Predictions of a model fitted to DFT for materials that may not exist (not first-principles results).

| crystal | method | remark | n-SBH [eV] |
|---|---|---|---|
| Ru (11-20)/1L GeSe | ML-r2SCAN+rVV10 with HSE06 band edges | this method failed a lab check | 0.86 |
| CuZn (110)/1L MoSi2N4 | ML-r2SCAN+rVV10 with HSE06 band edges | this method failed a lab check | 0.86 |
| Tl (0001)/1L WSSe (Se side down) | ML-r2SCAN+rVV10 with HSE06 band edges | this method failed a lab check | 0.53 |
| monolayer PdS2 on NbS2 | ML-r2SCAN+rVV10 with HSE06 band edges | this method failed a lab check | 1.66 |
| Sn (101)/1L PtSe2 | ML-r2SCAN+rVV10 with HSE06 band edges | this method failed a lab check | 0.73 |
| monolayer MoTe2 on Mo(110) | ML-r2SCAN+rVV10 with HSE06 band edges | this method failed a lab check | 0.65 |
| monolayer SnO on Os(10-10) | ML-r2SCAN+rVV10 with HSE06 band edges | this method failed a lab check | 1.95 |
| monolayer BiOCl on TiSe2 | ML-r2SCAN+rVV10 with HSE06 band edges | this method failed a lab check | 0.79 |
| Ca2N/1L GeS | ML-r2SCAN+rVV10 with HSE06 band edges | this method failed a lab check | 0.94 |
| Pd (111)/1L Sb2Te3 | ML-r2SCAN+rVV10 with HSE06 band edges | this method failed a lab check | 0.02 |
| TaC (100)/1L MoSSe (S side down) | ML-r2SCAN+rVV10 with HSE06 band edges | this method failed a lab check | 0.18 |
| TiTe2/1L SnS | ML-r2SCAN+rVV10 with HSE06 band edges | this method failed a lab check | 1.72 |
| VTe2/1L BiOI | ML-r2SCAN+rVV10 with HSE06 band edges | this method failed a lab check | 0.05 |
| ZrC (100)/1L WSe2 | ML-r2SCAN+rVV10 with HSE06 band edges | this method failed a lab check | 0.49 |
| Bi (0001)/1L MoTe2 | ML-r2SCAN+rVV10 with HSE06 band edges | this method failed a lab check | 0.30 |
| Pd (100)/1L h-BN | ML-r2SCAN+rVV10 with HSE06 band edges | this method failed a lab check | 2.88 |